Machine-learning estimates, not calculations

We ran ML-r2SCAN+rVV10 on cubic BaSnO3(110) covered by tetragonal BaWO4(001) and found that its separation work is 0.95 J m⁻².